# Properties predicted by machine learning for known or invented materials

* Pa-3 PdAs2(110) on Pnma NiGe(011): ML-r²SCAN+rVV10 (remark: this method failed a lab check) work of separation 1.92 J/m²